Neither calculated nor measured, every value below is a machine-learned model's estimate of what the named method would find. Some random noise has been added.

Within the ML-estimated HSE06 approximation, the neutral-interstitial binding energy for the complex formed when the Pt interstitial joins a complex of one vacancy and three Te on adjoining lattice sites in Ge (Fd-3m) takes the value 1.5 eV.
Method: ML-estimated r2SCAN; property: segregation energy (negative when the best interface site is more stable than a site inside the semiconductor); structure: interstitial Cu at the plane of contact between amorphous Al2Mg2O5 and Si(001) (remark: an idealized interface; a learned potential made the glass); value: about -0.5 eV.
As for a pair of adjacent defects in germanium comprising substitutional H and a substitutional Y atom, the neutral complex binding energy with ML-estimated HSE06 comes out at 2.6 eV.
The entry for the RuAl(110)/α-MoB-type MoB(112) interface after the addition of a sheet density of 2.6e14 Al atoms per cm² (remark: this method has passed no lab check, and failed one on pairs that react) records the ML-estimated r2SCAN+rVV10 relaxed adhesion energy (work per area to split the interface, minimized over which surface keeps the impurity) as 3.74 J/m².
What does ML-estimated HSE06 give for the pair binding strength (energy by which the neutral pair lies below its separate neutral constituents) of a defect pair in SiGe (F-43m) with an extra Zr atom between lattice sites next to one Pd atom in place of a host Si atom? 2.2 eV.
Going by ML-estimated r2SCAN+rVV10, the film-substrate work of separation (including relaxation, with the impurity remaining on the surface where it is more stable) for a film of Au(111) on rhenium trioxide-type ReO3(110) with 10.1 atoms/nm² of O at the interface (remark: this method has passed no lab check, and failed one on pairs that react) should be 0.3 J/m2.
The ML-estimated r2SCAN+rVV10 functional places the work of separation (relaxed separated slabs minus the joined interface, per unit area, with the impurity on its preferred side) for Bi(0001) in contact with ζ-Fe2N-type Mo2C(111) across an interface containing N at 5.4 atoms per nm² (remark: this method has passed no lab check, and failed one on pairs that react) at 0.6 J/m².
ML-estimated HSE06 puts the pair binding energy for one S atom in place of a host O atom in the first coordination shell of a single Co atom replacing Y in Y2O3 (Ia-3) (remark: all defects neutral) at 1.5 eV.
What does ML-estimated HSE06 give for the interstitial trapping energy (energy before capture minus energy after, neutral charge states throughout) of the defect in Ge made by adding the Cl interstitial to a cluster of two Te substituted next to a vacancy? 2.58 eV.
Entry for an extra Au atom between lattice sites at the HfGe/SiGe(001) interface (remark: an idealized interface): ML-estimated r2SCAN segregation energy = -3.0 eV.
For monolayer MoS2 containing the B-on-Mo substitution and a vacancy left by a missing S atom as nearest neighbours, we find the ML-estimated HSE06 neutral-pair binding energy (positive when the pair is more stable than its separate neutral parts) to be 2.4 eV.
For W occupying one Al site adjacent to an interstitial Sc atom in LaAlO3 (remark: all defects neutral), the defect-defect binding energy expected from ML-estimated HSE06 is 0.51 eV.
